Estimates, from a fitted model

For each compound: ML-estimated band gap [eV]; ML-estimated atomic volume [Å³ per atom]; ML-estimated thermal conductivity [W/mK]
Ge0.966P0.0008Si0.0252Sn0.008 0.71 22.8 11.4
Cu0.68Ga0.64Ge0.35O0.5S1.5 2.4 18.61 1.63
Zn0.51Hg0.49S 1.7 22.2 1.43
K2NaInCl6 4.5 27.1 1.01
Ba1.7576Sr0.0544H2.618Br 3.1 22.0 1.74
Rb3Y3MoS8 1.6 26.7 1.25
Tb4Ti(SO)4 1.0 17.37 1.69
V3S3.76Se0.24 [C2/m] 0.37 15.91 2.94
InSnPS 0.9 23.5 4.00
Rb2Zn3Sn2S8 2.8 26.3 1.11
Sb4Zr3Pd4 0.55 21.7 3.50
NiZn2O3 3.4 9.85 7.7
Ba4Sb2.8Bi0.2S8Cl 2.0 28.6 0.61
GeNb2.4V1.6Se8 [F-43m] 0.17 20.9 1.29
FeMg2NiO6Y 1.9 10.86 4.43
Sr5As3 0.79 31.7 1.32